Within ML-r²SCAN+rVV10 with HSE06 band edges, PtF₄(100) (Fdd2) contacted by V₃Si(100) (Pm3̄n) (remark: this method failed a lab check) is found to have an n-type Schottky barrier of 1.41 eV.
Within ML-DD-RSH-CAM with spin-orbit coupling, tetragonal Pb₂Bi₂SeBr₈ (I4₁22) is found to have a predicted band-gap energy of 2.76 eV.